# Approximate values from a learned model (not simulated directly)

ML-HSE06 gives a missing oxygen atom (v_O) in BeMgO2 in No. 122 (remark: further charges may be stable) an ε(1+/0) − Ev of 3.81 eV.

ML-r2SCAN predicts that In4Ti8U in No. 139 has an estimated bandgap of 0.00 eV.

ML-r2SCAN+rVV10 gives Hf3Ba4GeO12 in No. 92 an estimated bandgap of 4.34 eV.

ML-r2SCAN with HSE06's shift predicts that amorphous TeO2-HfO2-Y2O3-ZrO2 (molar ratio 39.6:36.3:9.9:14.3) (remark: a learned potential made the glass; this method failed a lab check) has an estimated optical band gap (Tauc) of 4.00 eV.